# ML estimates for known or invented materials (not calculations)

ML-HSE06 + SOC run on In0.0625Ga0.9375As0.6875P0.3125/Si0.46875Ge0.53125 on GaAs(110) (remark: this method failed a lab check) finished: hole barrier from the first layer into the second = -0.35 eV
ML-DFT (r2SCAN) run on K solute in Ag at 700 K finished: free energy of segregation to grain boundaries = -0.80 eV
ML-r²SCAN+rVV10 run on NdBiS3 [P21/m, no. 11] finished: mean electron effective mass = 0.57 electron masses
ML-DFT (r2SCAN) run on amorphous Si52B39Y9 oxide (remark: a learned potential made the glass) finished: static dielectric constant = 4.69
ML-DFT (r2SCAN) run on PrSmSbPPt2 [P-1, no. 2] (remark: without LO-TO splitting) finished: highest zone-center phonon frequency = 299 cm⁻¹
an ML model of the study of adsorption in HSE06 (starting from r²SCAN's structures) run on MnFe5SiP [P4/mmm], (001) surface finished: adsorption energy of H by HSE06 = -0.55 eV
ML-r²SCAN+rVV10 run on Ba4GeP4 [P-4, no. 81], 300 K finished: isotopically pure lattice thermal conductivity = 1.79 W/(m K)
ML-r²SCAN+rVV10 run on Y2ZnNiSe5 [R3m, no. 160] finished: plasma frequency = 0.91 eV